Machine-learning estimates, not calculations

{"compound": "Ac(100)/CoPt(001) junction", "method": "estimated r²SCAN+rVV10", "work of separation [J/m²]": 3.2}
{"compound": "HfSi2(010)/LaNi2(111) junction", "method": "estimated r²SCAN+rVV10", "work of separation [J/m²]": 3.2}
{"compound": "PdGe(101)/Mn2Au(103) junction", "method": "estimated r²SCAN+rVV10", "work of separation [J/m²]": 2.5}
{"compound": "Cu3Sn(021)/Ru2Si(001) junction", "method": "estimated r²SCAN+rVV10", "work of separation [J/m²]": 3.1}